Q: What does ML-DFT (r2SCAN) give for CoRe on an a-ZrO2 substrate (remark: a learned potential made the glass; this method failed a lab check)?
A: The effective gate work function φm,eff is 4.38 eV.